Surrogate-model predictions

When Na (110) deposited on TiSi (001) is calculated with surrogate r2SCAN+rVV10, the work of separation W_sep is 1.17 J m-2.
When KAlF4 (001) deposited on BaO (100) is calculated with surrogate r2SCAN+rVV10, the work of separation W_sep is 0.25 J m-2.
When Fd-3m SrPd2(100) on I-42m Ag2ZnSnS4(001) is calculated with surrogate r2SCAN+rVV10 (remark: this method failed a lab check: work of separation), the work of separation W_sep is 2.01 J m-2.
When AlB2-type YSi2 (10-10) deposited on Cu3Au (100) is calculated with surrogate r2SCAN+rVV10, the work of separation W_sep is 3.19 J m-2.